Within ML-r2SCAN, CuAs2Se2S2 [F-43m] is found to have an estimated energy gap of 0.00 eV. Within ML-r2SCAN+rVV10, Li(110)/KCl(110) (remark: this method failed a lab check) is found to have an ideal work of separation of 0.35 J/m2. a V$_{3}$Si/c-BN(110) Schottky junction was studied in ML-r2SCAN, where its interface energy equals 3.41 J/m2. amorphous Se$_{46}$Ta$_{25}$Te$_{21}$Si$_{8}$ was studied in ML-r2SCAN (remark: a learned potential made the glass), where its total dielectric constant (electronic + ionic) equals 15.0.